Learned estimates of DFT results for materials that may not exist.

We ran ML-hybrid DFT (HSE06) on CrInCs₂F₆ (Fm3̄m) and found that its estimated bandgap energy is 4.37 eV.
When Ta₄RbS₈ (P1̄) is calculated with ML-hybrid DFT (HSE06), the estimated bandgap energy is 0.00 eV.
We ran ML-hybrid DFT (HSE06) on Al₅AgSe₄Te₄ (F4̄3m) and found that its estimated bandgap energy is 1.51 eV.
We ran ML-hybrid DFT (HSE06) on NH₄RbI₂ (I4₁/amd) and found that its estimated bandgap energy is 4.79 eV.
We ran ML-hybrid DFT (HSE06) on PuYCs₂S₄ (P2/m) and found that its estimated bandgap energy is 2.19 eV.
We ran ML-DD-r2SCANH with spin-orbit coupling on ZnBeCa₂Te₄ (Pna2₁) and found that its estimated bandgap energy is 2.89 eV.
When Cs₂GeAs₂ (P4̄3m) is calculated with ML-hybrid DFT (HSE06), the estimated bandgap energy is 1.61 eV.
We ran ML-HSE06+D3 on InNO2S (Pnma) and found that its estimated bandgap energy is 3.26 eV.
When MoTlO₄Cl (Pca2₁) is calculated with ML-hybrid DFT (HSE06), the estimated bandgap energy is 3.38 eV.
When Ho₂SiO₄Te (Pbcm) is calculated with ML-hybrid DFT (HSE06) (remark: 4f levels left out), the estimated bandgap energy is 2.83 eV.
When HgZn2AsI3 (Pmm2) is calculated with ML-hybrid DFT (HSE06), the estimated bandgap energy is 1.82 eV.
We ran ML-hybrid DFT (HSE06) on WAcYO₆ (P312) and found that its estimated bandgap energy is 4.69 eV.